Estimates, from a fitted model

Table. ML-estimated volume per atom [Å^3].
Yb<sub>3</sub>Al<sub>6</sub>SiSn<sub>5</sub>Rh, 21.4
Y3PS7, 21.3
Mg<sub>2</sub>Co<sub>2</sub>SiC, 12.73
NaTa(SO<sub>4</sub>)F·2H<sub>2</sub>O, 11.06
BaSrCuO<sub>3</sub>, 15.79
PNiHPbO5, 11.54
Ca2PbN3, 15.72
SnAs2H6C2O6 (P-1), 12.08